Surrogate-model predictions

ML-predicted HSE06 gives a complex of Mg incorporated on the Ga sublattice and Ca incorporated on the Ga sublattice in monoclinic gallium oxide an Eb (Ca_Ga (q = -1) + Mg_Ga (q = -1) -> (Ca_Ga–Mg_Ga) (q = -2), positive = bound) of -0.47 eV. ML-estimated HSE06 gives Re on Si's site next to interstitial Li in alpha-quartz SiO2 in P3221 (remark: shallow levels aren't counted) a transition level ε(3+/2+) measured from the VBM of 1.27 eV. surrogate HSE06 predicts that a complex of Zr incorporated on the Hf sublattice and I incorporated on the O sublattice in monoclinic hafnium oxide has an Eb (I_O (q = +1) + Zr_Hf (q = 0) -> (I_O–Zr_Hf) (q = +1), positive = bound) of 0.12 eV. ML-estimated HSE06 gives B on Zr's site next to Sr on Zr's site in monoclinic ZrO2 in P21/c an Eb (B_Zr (q = -1) + Sr_Zr (q = -2) -> (B_Zr–Sr_Zr) (q = -3), positive = bound) of 0.55 eV.